ML-r²SCAN predicts that K<sub>2</sub>(N<sub>3</sub>)Br (space group #127) has a predicted band gap of 4.7 eV.

ML-r²SCAN+rVV10 predicts that Cs<sub>2</sub>RbNa<sub>4</sub>Br<sub>7</sub> (space group #2) has a predicted band gap of 4.6 eV.

ML-r²SCAN gives EuPd<sub>2</sub>Ge (space group #62) a predicted band gap of 0.0 eV.

ML-r²SCAN+rVV10 predicts that Zn<sub>2</sub>CdBe<sub>2</sub>Te<sub>5</sub> (space group #9) has a predicted band gap of 2.2 eV.